ML-DFT (r2SCAN) predicts that Sr2Ru2GeN [Immm] has a σ_abs/V for a small spherical nanoparticle in water at λ = 700–1350 nm of 5.85 μm²/μm³.